Approximate values: calculated results with some random noise added.

If approximate r²SCAN (VASP, on a learned potential's structure, coarse mesh) is used for a Σ27(115) copper grain boundary with sulfur occupying interstice 1 and sulfur replacing the host atom at the spacious site in a cell enlarged by a factor of 2, the resulting segregation energy per defect is -1.15 eV.
In the approximate r²SCAN+rVV10 with HSE06 band edges description of a ScAl3N4 (010) [Cm] [wurtzite (11-20)]/hafnium triselenide (10-1) [P2_1/m] heterostructure, the valence offset (film less substrate) is -2.0 eV.
In the approximate r²SCAN+rVV10 with HSE06 band edges description of R-3m BaGeF6(11-20) on C2/m Sc2Si2O7(010), the conduction offset (film less substrate) is about -1.04 eV.
The approximate hybrid DFT (HSE06) functional places the transition level above valence band (-1/-2) for the C_N–O_N pair in beta-Si3N4 (remark: C_N–O_N(-1) has rearranged away from the named sites; the host may rearrange around C_N–O_N(-1); C_N–O_N(-2) has rearranged away from the named sites; the host may rearrange around C_N–O_N(-2)) at 4.3 eV.
Approximate DFT (r2SCAN) migration barrier (along [0 1 0]) for Si migration by the interstitial mechanism in InGaZnO4 (P2/m, ordered crystalline, charge +4) (remark: In r2SCAN a form with the displaced host atom further from the guest, or the host further rearranged, lies up to 0.4 eV below the lowest compact form): about 2.3 eV.
Approximate hybrid DFT (HSE06) predicts the binding energy (positive if they attract) (F_O(+1) + Si_Hf(+1) → F_O–Si_Hf(+2)) for the F_O–Si_Hf pair in HfSiO4 (I4_1/amd) to be 1.0 eV.
For yttrium oxyfluoride (0001) [R-3m] covered by cobalt aluminide (111) [Pm-3m] (remark: this method failed a lab check: a barrier's change between two metals on one substrate), we find the approximate r²SCAN+rVV10 with HSE06 band edges hole barrier to be 4.31 eV.
The transition level above valence band (+1/0) obtained with approximate DFT (r2SCAN) for F on O's site next to Li on Be's site in wurtzite BeO (P63mc) is about -0.1 eV.
[approximate hybrid DFT (HSE06)] The binding energy (positive if they attract) (Be_Ga(0) + Li_Ga(+1) → Be_Ga–Li_Ga(+1)) for Be on Ga's site next to Li on Ga's site in wurtzite GaN (P63mc) (remark: the host may rearrange around Be_Ga–Li_Ga(+1)) is 0.93 eV.
What does approximate hybrid DFT (HSE06) give for the migration barrier (within the (0 0 1) plane) of diffusion of interstitial manganese in ordered zinc-blende InGaAs2 (q=+2, unpaired electrons: 5)? 0.9 eV.
The value we adopt for the approximate DFT (r2SCAN) energy relative to the main interface site (in place of Ge, in the second atomic layer of Si0.75Ge0.25) of substitutional Pb on Ge or Si sites at the Si/Si0.75Ge0.25(001) heterointerface (1.66·10¹⁴ at./cm²) (remark: the alloy is an ordered stand-in) is 0.0 eV.
For P in place of N at the interface of Al0.25Ga0.75N on GaN(0001) (2.85×10¹⁴ per cm²), approximate hybrid DFT (HSE06) gives the segregation energy (from the interior of GaN) as about -0.1 eV.
